Q: What does ML-r2SCAN+rVV10 with HSE06 band edges give for cubic InP(100)/ε-ZnO$_{2}$H$_{2}$(101)?
A: The valence band lineup (InP measured from ZnO$_{2}$H$_{2}$) is 2.9 eV.

Q: What does ML-r2SCAN+rVV10 with HSE06 band edges give for β-BaCu$_{4}$S$_{3}$(010)/tetragonal BaTe$_{3}$(100)?
A: The valence band lineup (BaCu$_{4}$S$_{3}$ measured from BaTe$_{3}$) is 0.8 eV.

Task: estimate the ML-r2SCAN+rVV10 with HSE06 band edges result for a tetragonal K2PtCl4(001)/cubic Ge(100) stack.
Answer: valence band lineup (K$_{2}$PtCl$_{4}$ measured from Ge) -1.7 eV

Q: What does ML-r2SCAN+rVV10 with HSE06 band edges give for M'-GdTaO$_{4}$(001)/hexagonal BN(0001) (remark: 4f levels left out)?
A: The valence band lineup (GdTaO$_{4}$ measured from BN) is -1.8 eV.

Task: estimate the ML-r2SCAN+rVV10 with HSE06 band edges result for I-42d ZnSnP2(110) on I-42d CuGaS2(110), fit 2.
Answer: valence band lineup (ZnSnP$_{2}$ measured from CuGaS$_{2}$) 0.3 eV

Q: What does ML-r2SCAN+rVV10 with HSE06 band edges give for tetragonal AgGaS$_{2}$(101)/cubic MgRh$_{2}$O$_{4}$(100)?
A: The valence band lineup (AgGaS$_{2}$ measured from MgRh$_{2}$O$_{4}$) is 0.3 eV.

Q: What does ML-r2SCAN+rVV10 with HSE06 band edges give for orthorhombic CsS(010)/orthorhombic AlGaN$_{2}$(100) [wurtzite (11-20)], coincidence cell 2?
A: The valence band lineup (CsS measured from AlGaN$_{2}$) is 1.2 eV.

Task: estimate the ML-r2SCAN+rVV10 with HSE06 band edges result for tetragonal Cu$_{2}$CdSiTe$_{4}$(001)/cubic RbBr(100).
Answer: valence band lineup (Cu$_{2}$CdSiTe$_{4}$ measured from RbBr) 2.6 eV

Q: What does ML-r2SCAN+rVV10 with HSE06 band edges give for cubic K$_{2}$Se(110)/tetragonal BaMoO$_{4}$(112)?
A: The valence band lineup (K$_{2}$Se measured from BaMoO$_{4}$) is 2.9 eV.

Q: What does ML-r2SCAN+rVV10 with HSE06 band edges give for pyrite-type RuSe$_{2}$(100)/monoclinic PbTi$_{3}$O$_{7}$(001)?
A: The valence band lineup (RuSe$_{2}$ measured from PbTi$_{3}$O$_{7}$) is 0.8 eV.

Q: What does ML-r2SCAN+rVV10 with HSE06 band edges give for cubic NaF(100)/tetragonal FeF$_{2}$(001)?
A: The valence band lineup (NaF measured from FeF$_{2}$) is -4.3 eV.

Task: estimate the ML-r2SCAN+rVV10 with HSE06 band edges result for R-3c InF3(0001) on Cmc21 Al4CO4(010).
Answer: valence band lineup (InF$_{3}$ measured from Al$_{4}$CO$_{4}$) -3.5 eV

Q: What does ML-r2SCAN+rVV10 with HSE06 band edges give for P63/mmc MoTe2(0001) on Fm-3m PbSe(111)?
A: The valence band lineup (MoTe$_{2}$ measured from PbSe) is -0.9 eV.

Task: estimate the ML-r2SCAN+rVV10 with HSE06 band edges result for cubic CsBr(110)/cubic GaSb(110).
Answer: valence band lineup (CsBr measured from GaSb) -2.9 eV

Q: What does ML-r2SCAN+rVV10 with HSE06 band edges give for P63/mmc WS2(0001) on P212121 GeF2(100)?
A: The valence band lineup (WS$_{2}$ measured from GeF$_{2}$) is 1.6 eV.

Task: estimate the ML-r2SCAN+rVV10 with HSE06 band edges result for Fm-3m SrF2(110) on I4/mmm Ca2ZnN2(001).
Answer: valence band lineup (SrF$_{2}$ measured from Ca$_{2}$ZnN$_{2}$) -6.3 eV